ML-r²SCAN+rVV10 gives trigonal La₂O₃ (0001) deposited on Ba₄Sb₂O (001), lattice match 2 (remark: this method failed a lab check) a work of interfacial separation of 0.56 J/m².
ML-r²SCAN+rVV10 predicts that intermetallic CoGa₁₅Bi₈Ba₈ in #5 has a predicted VBM–CBM gap of 0.00 eV.
ML-DFT (r2SCAN) predicts that a (100) slab of yttrium palladium phosphide YPdP in #216 has an ionization energy of 3.59 eV.
ML-hybrid DFT (HSE06) predicts that the rubidium vanadium iodide RbVI₃ in #5 has a high-frequency dielectric constant of 3.53.
ML-DFT (r2SCAN) predicts that intermetallic InAl (10-10) in #187 has a r²SCAN adsorption energy of NH₃ of -0.53 eV.
ML-r²SCAN+rVV10 gives the sodium indium silver fluoride Na₂In₃AgF₉ in #12 a predicted VBM–CBM gap of 1.34 eV.
ML-DFT (r2SCAN) predicts that a film of Pb₃Y on a-HfO₂ (remark: a learned potential made the glass; this method failed a lab check) has an effective workfunction Φ_eff of 3.55 eV.
ML-DFT (r2SCAN) gives Pt and Sb on each other's sites in CaPt2Sb2 in I4/mmm (charge: 0) a total energy change on exchanging the positions of two nearby atoms of 1.68 eV.
an ML model of a dielectric-dependent hybrid + SOC gives the β-Al₁.₂₅In₀.₅Ga₀.₂₅O₃/β-Al₁.₅In₀.₂₅Ga₀.₂₅O₃ heterojunction on a (010) β-Ga₂O₃ substrate (remark: this method failed a lab check) a valence band lineup (β-Al₁.₂₅In₀.₅Ga₀.₂₅O₃ measured from β-Al₁.₅In₀.₂₅Ga₀.₂₅O₃) of 0.04 eV.
ML-r²SCAN+rVV10 predicts that 1L MoSSe (Se side down) in contact with Tl (0001) has an unrelaxed work of adhesion of 0.46 J/m².
ML-r²SCAN+rVV10 predicts that the cesium copper uranium selenide CsCuUSe₃ in #63 has a CBM effective mass of 3.2 m_0.
ML-HSE06 + SOC predicts that GaN/In0.3125Al0.6875N on Al0.375Ga0.625N(0001) (remark: this method failed a lab check) has a valence band lineup (GaN measured from In₀.₃₁₂₅Al₀.₆₈₇₅N) of 0.00 eV.
ML-r²SCAN with HSE06 band edges gives In at the Ba position in Ba1 O4 Te1 in #88 (remark: further charges may be stable) a (0/1+) thermodynamic transition level above the valence band edge of 3.21 eV.
ML-r²SCAN+rVV10 gives non-crystalline GeTeSe (atomic ratio Ge:Te:Se = 36:23:41) (remark: a learned potential made the glass) an elastic modulus (E) of 20.1 GPa.
ML-r²SCAN+rVV10 with HSE06 band edges predicts that Se on Mo's site in WMoSe4 in P-6m2 (remark: further charges may be stable) has a (1-/0) thermodynamic transition level above the valence band edge of 0.77 eV.
an ML model of a dielectric-dependent hybrid + SOC predicts that the BiYO₃/Sr₀.₅Pb₀.₅Zr₀.₂₅Ti₀.₇₅O₃ heterojunction on a (001) BiScO₃ substrate (remark: this method failed a lab check) has a conduction band lineup (Sr₀.₅Pb₀.₅Zr₀.₂₅Ti₀.₇₅O₃ measured from BiYO₃) of -1.17 eV.
ML-DFT (r2SCAN) gives titanium dissolved at low concentration in bcc Mo a solution enthalpy referenced to the pure solute element of -0.98 eV.
an ML model of a dielectric-dependent hybrid + SOC gives β-AlGaO3/β-Al1.5In0.5O3 on β-Al0.5In0.25Ga1.25O3(−201) (remark: this method failed a lab check) a valence band lineup (β-AlGaO₃ measured from β-Al₁.₅In₀.₅O₃) of -0.08 eV.
ML-r²SCAN with hybrid band edges predicts that the interface between a-Ti₀.₇P₀.₃O₁.₈₄N₀.₂ and GaN (remark: a learned potential made the glass; this method failed a lab check) has a CBO (barrier for electrons) of 1.06 eV.
ML-DFT (r2SCAN) gives intermetallic Mg₆Cr in #139 a free-carrier plasma frequency of 4.75 eV.
ML-DFT (r2SCAN) predicts that Cu alloyed with Te (T = 500 K) has a ΔG_seg at grain boundaries of -0.96 eV.
ML-DFT (r2SCAN) gives non-crystalline Al–Mg–In–O (22 at.% Al, 19.8 at.% Mg, 2.2 at.% In and 56 at.% O) (remark: a learned potential made the glass) a static relative permittivity of 9.4.
ML-r²SCAN on a learned potential's paths predicts that Ga migration by the interstitial mechanism in TaGa2 in Cmcm (path: the easiest) has a migration energy of 0.36 eV.
ML-r²SCANh predicts that Cu2Te2Se3S3 in P21/c has a predicted VBM–CBM gap of 1.26 eV.